ML-HSE06+SOC predicts that the In₀.₅₆₂₅Ga₀.₄₃₇₅As/Hg₀.₅₆₂₅Zn₀.₄₃₇₅S₀.₆₈₇₅Se₀.₃₁₂₅ interface grown on InP(001) (remark: this method failed a lab check) has a hole barrier from the first layer into the second of 0.64 eV.
ML-HSE06+SOC predicts that In0.125Ga0.875As0.25Sb0.75/In0.625Ga0.375As0.8125P0.1875 on InP(001) (remark: this method failed a lab check) has a hole barrier from the first layer into the second of 0.74 eV.
ML-HSE06+SOC predicts that the In₀.₄₃₇₅Ga₀.₅₆₂₅As₀.₄₃₇₅Sb₀.₅₆₂₅/InAs₀.₅₆₂₅Sb₀.₄₃₇₅ interface grown on In₀.₅₄Al₀.₄₆As(001) (remark: this method failed a lab check) has a hole barrier from the first layer into the second of -0.06 eV.
ML-HSE06+SOC predicts that In0.25Al0.0625Ga0.6875N/Mg0.0625Cd0.25Zn0.6875O on Al0.1875Ga0.8125N(0001) (remark: this method failed a lab check) has a hole barrier from the first layer into the second of 0.07 eV.